Output of a DFT surrogate for materials that may not exist (not simulated directly):

* FeNi5 (space group Cmmm): ML-PBEsol phonon-limited resistivity at 300 K 2.19 μΩ cm